Crystal & Symmetry & Theory & High-frequency dielectric constant ε$_∞$ \\
\hline
BaGa$_4$O$_7$ & Pmn2$_1$ & ML-hybrid DFT (HSE06) & 3.08 \\